Predictions of a model fitted to DFT for possibly hypothetical materials (not first-principles results):

ML-HSE06+SOC predicts that the AlxGa1−xSb (x = 0.125)/InxAl1−xSb (x = 0.9375) interface on a (001) InP substrate (remark: this method failed a lab check) has a ΔEv (Al0.125Ga0.875Sb relative to In0.9375Al0.0625Sb) of -0.31 eV.

ML-HSE06+SOC predicts that the Zn0.5625Mg0.4375S0.8125Se0.1875/MgS1−xTex (x = 0.125) interface on a (001) GaAs0.375P0.625 substrate (remark: this method failed a lab check) has a ΔEv (Zn0.5625Mg0.4375S0.8125Se0.1875 relative to MgS0.875Te0.125) of -0.35 eV.

ML-HSE06+SOC predicts that Hg0.25Zn0.625Mg0.125Se/In0.1875Al0.8125As0.5Sb0.5 on InAs0.125P0.875(001) (remark: this method failed a lab check) has a ΔEv (Hg0.25Zn0.625Mg0.125Se relative to In0.1875Al0.8125As0.5Sb0.5) of -0.83 eV.

ML-HSE06+SOC predicts that GaAs/Al0.8125Ga0.1875Sb on InP(001) (remark: this method failed a lab check) has a ΔEv (GaAs relative to Al0.8125Ga0.1875Sb) of -0.33 eV.

ML-HSE06+SOC gives In0.375Al0.625As0.625P0.375/Ge on GaAs(001) (remark: this method failed a lab check) a ΔEv (In0.375Al0.625As0.625P0.375 relative to Ge) of -0.99 eV.

ML-HSE06+SOC gives the GaAs1−xSbx (x = 0.0625)/AlAs1−xPx (x = 0.6875) interface on a (110) GaAs substrate (remark: this method failed a lab check) a ΔEv (GaAs0.9375Sb0.0625 relative to AlAs0.3125P0.6875) of 0.93 eV.

ML-HSE06+SOC gives In0.375Ga0.625As/In0.25Al0.75As on InAs(001) (remark: this method failed a lab check) a ΔEv (In0.375Ga0.625As relative to In0.25Al0.75As) of 0.35 eV.

ML-HSE06+SOC predicts that the ZnxCd1−xSe (x = 0.375)/In0.5Al0.4375Ga0.0625As interface on a (001) InP substrate (remark: this method failed a lab check) has a ΔEv (Zn0.375Cd0.625Se relative to In0.5Al0.4375Ga0.0625As) of -0.60 eV.

ML-HSE06+SOC predicts that the CdxZn1−xO (x = 0.125)/AlxGa1−xN (x = 0.125) interface on a (0001) GaN substrate (remark: this method failed a lab check) has a ΔEv (Cd0.125Zn0.875O relative to Al0.125Ga0.875N) of 0.26 eV.

ML-HSE06+SOC gives the Cd0.5Mg0.5S0.625Se0.375/AlAs1−xSbx (x = 0.625) interface on a (110) InP substrate (remark: this method failed a lab check) a ΔEv (Cd0.5Mg0.5S0.625Se0.375 relative to AlAs0.375Sb0.625) of -1.94 eV.

ML-HSE06+SOC predicts that the InxGa1−xAs (x = 0.625)/MgS interface on a (001) MgS0.125Se0.875 substrate (remark: this method failed a lab check) has a ΔEv (In0.625Ga0.375As relative to MgS) of 2.23 eV.

ML-HSE06+SOC predicts that the AlAs1−xSbx (x = 0.25)/GaAs interface on a (110) GaAs substrate (remark: this method failed a lab check) has a ΔEv (AlAs0.75Sb0.25 relative to GaAs) of -0.05 eV.

ML-HSE06+SOC predicts that GaAs/GaAs on InP(110) (remark: this method failed a lab check) has a ΔEv (first layer relative to the second layer) of 0.00 eV.

ML-HSE06+SOC gives the InxGa1−xAs (x = 0.125)/In0.25Al0.5625Ga0.1875P interface on a (001) In0.1875Al0.8125As substrate (remark: this method failed a lab check) a ΔEv (In0.125Ga0.875As relative to In0.25Al0.5625Ga0.1875P) of 0.64 eV.

ML-HSE06+SOC gives the Al0.125Ga0.875As0.625Sb0.375/In0.5625Ga0.4375As0.8125Sb0.1875 interface on a (001) GaAs substrate (remark: this method failed a lab check) a ΔEv (Al0.125Ga0.875As0.625Sb0.375 relative to In0.5625Ga0.4375As0.8125Sb0.1875) of -0.02 eV.

ML-HSE06+SOC predicts that In0.125Ga0.875As0.625Sb0.375/In0.625Al0.375As on AlSb(110) (remark: this method failed a lab check) has a ΔEv (In0.125Ga0.875As0.625Sb0.375 relative to In0.625Al0.375As) of 0.49 eV.

ML-HSE06+SOC predicts that GaAs/In0.75Al0.25As on AlAs0.6875P0.3125(001) (remark: this method failed a lab check) has a ΔEv (GaAs relative to In0.75Al0.25As) of -0.14 eV.

ML-HSE06+SOC gives In0.75Ga0.25As/In0.75Al0.0625Ga0.1875As on InP(001) (remark: this method failed a lab check) a ΔEv (In0.75Ga0.25As relative to In0.75Al0.0625Ga0.1875As) of 0.04 eV.

ML-HSE06+SOC gives the CdxMg1−xS (x = 0.125)/Al0.125Ga0.875As0.5P0.5 interface on a (110) GaAs substrate (remark: this method failed a lab check) a ΔEv (Cd0.125Mg0.875S relative to Al0.125Ga0.875As0.5P0.5) of -2.20 eV.

ML-HSE06+SOC gives the In0.375Al0.625As0.75P0.25/In0.25Ga0.75As0.4375P0.5625 interface on a (001) GaAs substrate (remark: this method failed a lab check) a ΔEv (In0.375Al0.625As0.75P0.25 relative to In0.25Ga0.75As0.4375P0.5625) of -0.09 eV.

ML-HSE06+SOC gives the AlxIn1−xP (x = 0.8125)/AlAs interface on a (001) GaAs substrate (remark: this method failed a lab check) a ΔEv (Al0.8125In0.1875P relative to AlAs) of -0.29 eV.

ML-HSE06+SOC gives AlSb/In0.125Al0.875As0.125Sb0.875 on GaSb(001) (remark: this method failed a lab check) a ΔEv (AlSb relative to In0.125Al0.875As0.125Sb0.875) of -0.01 eV.

ML-HSE06+SOC predicts that Si0.09375Ge0.90625/Si0.9375Ge0.0625 on Si(110) (remark: this method failed a lab check) has a ΔEv (Si0.09375Ge0.90625 relative to Si0.9375Ge0.0625) of 0.92 eV.

ML-HSE06+SOC gives the In0.4375Al0.5625As0.375P0.625/GaP interface on a (001) GaAs substrate (remark: this method failed a lab check) a ΔEv (In0.4375Al0.5625As0.375P0.625 relative to GaP) of -0.24 eV.